| formula | symmetry | functional | longitudinal piezoelectric d constant maximised over direction [pC/N] |
|---|---|---|---|
| tetragonal In2NP | P-4m2 | ML-r²SCAN+rVV10 and r²SCAN | 2 |
| Cs3IrO(CO3)(O2)2 | Cm | ML-r²SCAN | 9 |
| orthorhombic ordered Mg0.5Cd0.5S | P2_12_12 | ML-r²SCAN | 6 |
| Al3Co2Ag5Ge5S20 | I-4m2 | ML-r²SCAN | 4 |